Estimates, from a fitted model

If I recall correctly, K4Os3Se2O14 has an ML-estimated shear modulus G of 19.1 GPa.